Surrogate-model predictions

crystal, case, theory, remark, depth of the +1/0 level below the CBM [eV]
monoclinic HfO2, "complex of As in place of one Hf atom and an extra, interstitial F atom", ML-predicted HSE06, shallow levels aren't counted, 4.73